Surrogate-model predictions for materials that may not exist (not simulated directly)

ML-HSE06 hybrid DFT gives the (210) surface of BiF5 [I4/m] (from the bulk band edges) an ionization potential of 11.99 eV.

ML-HSE06 hybrid DFT gives Ge_N in N2Zn [P2_1/c] (remark: further charges may be stable) a (-/0) acceptor level above the valence band of 1.52 eV.

ML-r2SCAN meta-GGA predicts that Br15I10In3Li2Pt5 [Pm] has an effective mass of holes of 3.5 m_0.

ML-r2SCAN meta-GGA predicts that NiNb3S6 [I-4] has a Drude plasma frequency of 1.38 eV.

ML-HSE06 hybrid DFT gives Y17Zr6VO36 [P1] a predicted energy band gap of 1.51 eV.

ML-r2SCAN+rVV10 gives P63mc BeO(11-20) on Pnnm CaCl2(100) (remark: this method failed a lab check) an ideal work of separation of 0.39 J/m^2.

ML-r2SCAN meta-GGA predicts that the (010) surface of La2Ga3Fe2Ru2Pt3 [Cmcm] has an E_vac − EF of 3.46 eV.

ML-r2SCAN+rVV10 gives La2SiCl2 [P-3m1] an effective mass of holes of 1.90 m_0.

ML-r2SCAN+rVV10 gives PbSe4Sr3 [Pmmm] (remark: without LO-TO splitting) an ω_max(Γ) of 164 cm⁻¹.

ML-HSE06 hybrid DFT predicts that Ca2CuF8 [C2/m] has a predicted energy band gap of 1.77 eV.

ML-r2SCAN meta-GGA gives C2NaO6Sc [C2/c] (remark: without LO-TO splitting) an ω_max(Γ) of 1540 cm⁻¹.

ML-r2SCAN meta-GGA predicts that Ir4Ti6V11Zn [R32] has a shear modulus of 82 GPa.

ML-r2SCAN meta-GGA gives Cr7F48Mg8Zn [R-3] a ΔEf of -3.14 eV per atom.

ML-r2SCAN meta-GGA predicts that Au2Pd2V8Zn11 [P2/m] has a ΔEf of -0.20 eV per atom.

ML-r2SCAN meta-GGA gives Os3P8Ru2Sb2Zr2 [P2_12_12_1] an electron band mass of 0.92 m_0.

ML-r2SCAN meta-GGA gives the (1 0 0) face of Mn6Sn7 [P-1] an E_vac − EF of 4.30 eV.

ML-r2SCAN+rVV10 gives MgH2(101) covered by Na2S5(110), lattice match 2 (remark: this method failed a lab check) an ideal work of separation of 0.35 J/m^2.

ML-r2SCAN meta-GGA gives beryllium difluoride (BeF2) [P-1] an optical dielectric constant of 1.86.

ML-r2SCAN meta-GGA predicts that the (1 1 4) face of Cr3GaGe7Nb [Imm2] has a surface energy per unit area of 1.16 J/m^2.

ML-r2SCAN+rVV10 predicts that In2O6U [P321] has a shear modulus of 48.9 GPa.

ML-r2SCAN, quasi-harmonic to first order gives yttrium orthoarsenate (YAsO4) [I4_1/amd] a r²SCAN orientation-averaged coefficient of linear thermal expansion at 300 K of 3.7 ×10⁻⁶ K⁻¹.

ML-r2SCAN meta-GGA predicts that Co3H11KRbY3 [P-1] has a shear modulus of 25.4 GPa.

ML-DD-RSH-CAM gives antisite vanadium on the zirconium sublattice in zirconium pyrovanadate (ZrV2O7) [Pa-3] (remark: further charges may be stable) a (-/0) acceptor level above the valence band of 2.99 eV.

ML-r2SCAN+rVV10 with HSE06 band edges predicts that Co(0001)/fluorite-type CdF2(110) has an n-type Schottky barrier height of 0.65 eV.